Surrogate-model predictions

formula, theory, remark, ideal work of separation [J m-2]
Pd(001)/ZrSi2(001) (C49 type) interface, ML-r2SCAN+rVV10, "this method has passed no lab check, and failed one on pairs that react", 4.31
CoPt(101) on an YbIn(111) substrate, ML-r2SCAN+rVV10, -, 2.97
NbSe2(0001) on a Nb3B4(101) substrate, ML-r2SCAN+rVV10, -, 1.99
P63/mmc Co(0001) on Fm-3m Na2O(110), ML-r2SCAN+rVV10, this method failed a lab check: work of separation, 1.2
CoSi(100) on an Er(0001) substrate, ML-r2SCAN+rVV10, -, 3.8
Fm-3m Al(100) on P4/mbm Hf3Si2(111), ML-r2SCAN+rVV10, -, 3.11
VH2(111) on an YB12(111) substrate, ML-r2SCAN+rVV10, -, 4.89
MnIr(110) on a RbTmS2(10-11) substrate, ML-r2SCAN+rVV10, this method failed a lab check: work of separation, 1.23
Fm-3m Ir(110) on I41/amd LuPO4(110), ML-r2SCAN+rVV10, this method failed a lab check: work of separation, 1.07
CuAlS2(110) on a cubic CdS(110) substrate, ML-r2SCAN+rVV10, -, 0.52
P42/mnm NiF2(110) on P3121 Te(10-10), ML-r2SCAN+rVV10, -, 0.28
I4/mmm TiGa3(101) on R-3m NaInSe2(11-20), ML-r2SCAN+rVV10, this method failed a lab check: work of separation, 1.42
FeCo(110) on an orthorhombic SrZrO3(001) substrate, ML-r2SCAN+rVV10, this method failed a lab check: work of separation, 1.65
Pt3Sn(111)/TaC(110) (rock salt type) interface, ML-r2SCAN+rVV10, "this method has passed no lab check, and failed one on pairs that react", 4.1
Ru(0001) on a RbI(110) substrate, ML-r2SCAN+rVV10, this method failed a lab check: work of separation, 0.62
Pmc21 InGaN2(010) [wurtzite (10-10)] on I-42m Cu2WS4(001), ML-r2SCAN+rVV10, -, 0.52
Pca21 ZrO2(100) on Cmcm MgTi2O5(001), ML-r2SCAN+rVV10, -, 1.31
FePt(101) on a Mo3Si(111) substrate, ML-r2SCAN+rVV10, -, 3.95
Hf2S(0001) on a CrB(010) substrate, ML-r2SCAN+rVV10, -, 5.37
WP2(021) on a BaWO4(112) substrate, ML-r2SCAN+rVV10, this method failed a lab check: work of separation, 0.61
Ca(100) on a Bi2TeO5(100) substrate, ML-r2SCAN+rVV10, this method failed a lab check: work of separation, 1.63
SrNb4O6(001) on an AcH2(111) substrate, ML-r2SCAN+rVV10, -, 1.28
Im-3m Li(100) on Pm-3n Mo3Ge(100), ML-r2SCAN+rVV10, -, 2.24
TmTl(111) on a CaIn2P2(0001) substrate, ML-r2SCAN+rVV10, this method failed a lab check: work of separation, 1.91